Approximate values from a learned model for known or invented materials:

Calculations on a dilute Rh impurity in face-centered cubic platinum with ML-r²SCAN yield a heat of solution from its element of -0.2 eV.